Task: estimate the ML-HSEsol result for monoclinic CsRbBi2 [P21/c].
Answer: estimated bandgap energy 0.67 eV

Q: What does ML-r²SCAN+U give for triclinic C2H7ClN4O4S [P-1] (remark: without LO-TO splitting)?
A: The highest Γ-point phonon frequency is 3525 1/cm.

Q: What does ML-r²SCAN+rVV10 give for Ca2CuSe3 [Cmc21]?
A: The formation enthalpy is -1.44 eV per atom.

Task: estimate the ML-r²SCAN+rVV10 result for the (0001) surface of rhombohedral Hf3Pd4 [R-3].
Answer: surface formation energy 2.04 J/m²

Task: estimate the ML-r²SCAN result for triclinic Y3Cd4GaP4O20 [P-1].
Answer: high-frequency relative permittivity 3.36

Q: What does ML-r²SCAN+rVV10 with HSE06 band edges give for W2B(001) (I4/mcm) deposited on Si2N2O(110) (Cmc21), lattice match 2 (remark: this method failed a lab check)?
A: The ΦBn is 3.47 eV.

Task: estimate the ML-DD-RSH-CAM result for a F dopant on a Te site in hexagonal MoTe2 [P63/mmc] (remark: further charges may be stable).
Answer: trap level Et − Ev (0/+) 0.52 eV

Q: What does an ML model of a dielectric-dependent hybrid with spin–orbit coupling give for the interface of PbTiO3 with AgNb0.5Ta0.5O3 on a (001) YInO3 substrate (remark: this method failed a lab check)?
A: The CBO (AgTa0.5Nb0.5O3 relative to PbTiO3) is -0.09 eV.